1. RbAg3S2 (C2/m), N on S's site, in the growth that favours it most: ML-r2SCAN with HSE06 band edges (remark: further charges may be stable) formation energy with Fermi level at valence band top (charge 0) 4.29 eV
2. Sn2GeTe7S11 (No. 1), Cl-on-S substitution, in the growth that favours it most: ML-r2SCAN+rVV10 with HSE06 band edges (remark: further charges may be stable) formation energy with Fermi level at valence band top (charge 0) 0.85 eV
3. MgSe (P63mc), Fe on Mg's site, in the growth that favours it most: ML-r2SCAN+rVV10 with HSE06 band edges (remark: further charges may be stable) formation energy with Fermi level at valence band top (charge 0) 0.45 eV
4. Al2Ag2Te3S (No. 5), Sr-on-Ag substitution, in the growth that favours it most: ML-r2SCAN+rVV10 with HSE06 band edges (remark: further charges may be stable) formation energy with Fermi level at valence band top (charge 0) 2.77 eV
5. TiThPb2O6 (No. 160), Ho-on-Th substitution, in the growth that favours it most: ML-r2SCAN with HSE06 band edges (remark: further charges may be stable) formation energy with Fermi level at valence band top (charge 0) 1.30 eV
6. CaLaYO4 (P212121), Y on La's site, in the growth that favours it most: ML-r2SCAN with HSE06 band edges (remark: further charges may be stable) formation energy with Fermi level at valence band top (charge 0) 0.19 eV
7. Ca3Cu2Zn2As4 (P-3m1), Li on Ca's site, in the growth that favours it most: ML-r2SCAN with HSE06 band edges (remark: further charges may be stable) formation energy with Fermi level at valence band top (charge 0) -0.07 eV
8. Zn3Mg2TeS4 (No. 119), Te on the S site, in the growth that favours it most: ML-r2SCAN with HSE06 band edges (remark: further charges may be stable) formation energy with Fermi level at valence band top (charge 0) 0.13 eV